Learned estimates of DFT results for materials that may not exist

Ca<sub>0.85</sub>Zr<sub>0.08</sub>Al<sub>0.07</sub> metallic glass was studied in ML-DFT (r2SCAN) (remark: a learned potential made the glass), where its density equals 2.05 g/cm³.